Output of a DFT surrogate for known or invented materials (not first-principles results)

crystal, method, remark, result
"InP0.5As0.5/GaSb heterojunction, pseudomorphic on GaSb(001)", ML-HSE06 with spin–orbit coupling, this method failed a lab check, hole barrier from InAs0.5P0.5 into GaSb -0.7 eV
"In0.6875Al0.0625Ga0.25P/Al0.5625Ga0.4375As0.5625P0.4375 heterojunction, pseudomorphic on GaAs(001)", ML-HSE06 with spin–orbit coupling, this method failed a lab check, hole barrier from In0.6875Al0.0625Ga0.25P into Al0.5625Ga0.4375As0.5625P0.4375 0.0 eV
Si/Si0.28125Ge0.65625Sn0.0625 on Si(110), ML-HSE06 with spin–orbit coupling, this method failed a lab check, hole barrier from Si into Si0.28125Ge0.65625Sn0.0625 -0.9 eV
Al0.125Ga0.875Sb/In0.0625Al0.0625Ga0.875As on GaSb(001), ML-HSE06 with spin–orbit coupling, this method failed a lab check, hole barrier from Al0.125Ga0.875Sb into In0.0625Al0.0625Ga0.875As 0.2 eV
"Cd0.9375Mg0.0625S0.5625Te0.4375/Ga0.3125In0.6875As heterojunction, pseudomorphic on GaSb(001)", ML-HSE06 with spin–orbit coupling, this method failed a lab check, hole barrier from Cd0.9375Mg0.0625S0.5625Te0.4375 into In0.6875Ga0.3125As -0.6 eV
"In0.125Al0.1875Ga0.6875N/Ga0.875In0.125N heterojunction, pseudomorphic on GaN(0001)", ML-HSE06 with spin–orbit coupling, this method failed a lab check, hole barrier from In0.125Al0.1875Ga0.6875N into In0.125Ga0.875N -0.1 eV
"Ga0.3125In0.6875As/In0.5625Al0.4375As0.3125Sb0.6875 heterojunction, pseudomorphic on InP(110)", ML-HSE06 with spin–orbit coupling, this method failed a lab check, hole barrier from In0.6875Ga0.3125As into In0.5625Al0.4375As0.3125Sb0.6875 -0.6 eV
"Al0.75Ga0.25As0.75Sb0.25/In0.4375Al0.125Ga0.4375P heterojunction, pseudomorphic on GaAs(110)", ML-HSE06 with spin–orbit coupling, this method failed a lab check, hole barrier from Al0.75Ga0.25As0.75Sb0.25 into In0.4375Al0.125Ga0.4375P 0.6 eV
"InSb0.0625As0.9375/GaSb0.5As0.5 heterojunction, pseudomorphic on InP(001)", ML-HSE06 with spin–orbit coupling, this method failed a lab check, hole barrier from InAs0.9375Sb0.0625 into GaAs0.5Sb0.5 -0.1 eV
"Cd0.0625Mg0.9375S0.5625Se0.125Te0.3125/InP heterojunction, pseudomorphic on GaAs0.1875Sb0.8125(110)", ML-HSE06 with spin–orbit coupling, this method failed a lab check, hole barrier from Cd0.0625Mg0.9375S0.5625Se0.125Te0.3125 into InP -0.7 eV
"ZnSe0.875S0.125/Ga0.5625Al0.4375As heterojunction, pseudomorphic on ZnSe(110)", ML-HSE06 with spin–orbit coupling, this method failed a lab check, hole barrier from ZnS0.125Se0.875 into Al0.4375Ga0.5625As -0.8 eV
"Ga0.75Al0.25N/In0.1875Al0.25Ga0.5625N heterojunction, pseudomorphic on In0.25Ga0.75N(10−10)", ML-HSE06 with spin–orbit coupling, this method failed a lab check, hole barrier from Al0.25Ga0.75N into In0.1875Al0.25Ga0.5625N 0.0 eV
In0.75Al0.25As0.875Sb0.125/In0.4375Ga0.5625As0.75Sb0.25 on GaAs0.125Sb0.875(001), ML-HSE06 with spin–orbit coupling, this method failed a lab check, hole barrier from In0.75Al0.25As0.875Sb0.125 into In0.4375Ga0.5625As0.75Sb0.25 -0.3 eV
"AlSb0.25As0.75/Ga0.125Al0.875P heterojunction, pseudomorphic on GaAs0.5P0.5(110)", ML-HSE06 with spin–orbit coupling, this method failed a lab check, hole barrier from AlAs0.75Sb0.25 into Al0.875Ga0.125P 1.1 eV
"In0.5Al0.5As0.8125Sb0.1875/Al0.125Ga0.875As0.9375P0.0625 heterojunction, pseudomorphic on InP(001)", ML-HSE06 with spin–orbit coupling, this method failed a lab check, hole barrier from In0.5Al0.5As0.8125Sb0.1875 into Al0.125Ga0.875As0.9375P0.0625 -0.1 eV
"In0.375Ga0.625As0.125Sb0.875/Cd0.5Mg0.5S0.3125Se0.3125Te0.375 heterojunction, pseudomorphic on GaAs0.3125Sb0.6875(110)", ML-HSE06 with spin–orbit coupling, this method failed a lab check, hole barrier from In0.375Ga0.625As0.125Sb0.875 into Cd0.5Mg0.5S0.3125Se0.3125Te0.375 1.6 eV